Machine-learning estimates, not calculations

estimated r²SCAN+rVV10 predicts that a cubic CsF(100)/rhombohedral LiNbO3(11-20) junction has a work of separation of 0.61 J/m².
estimated r²SCAN+rVV10 gives I4/mmm WSi2(101) on Fm-3m Co2MnGe(110) a work of separation of 3.64 J/m².
estimated r²SCAN+rVV10 predicts that Ce(111) on an Al-terminated Ti2AlN(0001) (211 MAX type) substrate (remark: this method has passed no lab check, and failed one on pairs that react) has a work of separation of 2.53 J/m².
estimated r²SCAN+rVV10 gives a cubic Pd(110)/tetragonal Sn(101) junction a work of separation of 3.72 J/m².
estimated r²SCAN+rVV10 gives a hexagonal LaZn5(10-10)/hexagonal Tm(10-10) junction a work of separation of 2.87 J/m².
estimated r²SCAN+rVV10 gives Al(001) on CaMoO4(112) (scheelite structure) (remark: this method failed a lab check: a work of adhesion's change between two substrates) a work of separation of 0.67 J/m².
estimated r²SCAN+rVV10 predicts that a cubic Ti3AlC(111)/orthorhombic VB(010) junction has a work of separation of 5.23 J/m².
estimated r²SCAN+rVV10 predicts that a cubic MgO(100)/cubic NaCl(100) junction has a work of separation of 0.28 J/m².
estimated r²SCAN+rVV10 gives Cmcm ScSi(111) on R-3m RbLaO2(10-14) (remark: this method failed a lab check: work of separation) a work of separation of 0.79 J/m².
estimated r²SCAN+rVV10 predicts that Fm-3m HoN(100) on R-3m NaLuS2(10-14) has a work of separation of 0.83 J/m².
estimated r²SCAN+rVV10 predicts that Ca(001) on a TaN(110) (rock salt structure) substrate (remark: this method has passed no lab check, and failed one on pairs that react) has a work of separation of 2.86 J/m².
estimated r²SCAN+rVV10 predicts that a cubic LaMg2(110)/cubic Ra(110) junction has a work of separation of 0.93 J/m².
estimated r²SCAN+rVV10 predicts that a rhombohedral MoS2(0001)/orthorhombic Si2N2O(100) junction has a work of separation of 0.33 J/m².
estimated r²SCAN+rVV10 gives a rhombohedral As(0001)/cubic BaMoO3(110) junction a work of separation of 0.58 J/m².
estimated r²SCAN+rVV10 predicts that a tetragonal NbP(001)/cubic Ti3InN(100) junction has a work of separation of 3.73 J/m².
estimated r²SCAN+rVV10 predicts that a hexagonal Ti(0001)/rhombohedral CaPtF6(01-12) junction (remark: this method failed a lab check: work of separation) has a work of separation of 6.72 J/m².